None of the values below was calculated or measured; each is a machine-learned estimate of what the named method would yield. Some random noise has been added.

Next is one Al atom in an interstitial position at the interface of Mo on Si(111) (remark: an idealized interface), where estimated r2SCAN puts the segregation energy (negative when the best interface site is more stable than a site inside the semiconductor) at about -2.8 eV.
Note on one As atom in place of a host Ge atom directly beside substitutional Hf on the Ge site in SiGe, ordered as zinc blende (the real alloy is random): neutral binding energy (referenced to the two isolated neutral defects, positive if pairing is favoured) with estimated HSE06 is 0.5 eV.
For the C_Ca substitutional defect and the Br-on-F substitution on neighbouring sites in fluorite CaF2, the estimated HSE06 neutral-state binding energy is about 1.3 eV.
The estimated HSE06 prediction for the neutral-pair binding energy (positive when the pair is more stable than its separate neutral parts) of interstitial F and the Cl_N substitutional defect side by side in bulk hexagonal BN is about 5.58 eV.
With estimated r2SCAN+rVV10, the relaxed separation energy per unit area for the Bi(0001)/calcium hexaboride-type LaB6(111) stack with 6.7 atoms of H per square nanometre between the layers (remark: this method has passed no lab check, and failed one on pairs that react) is 0.7 J/m².
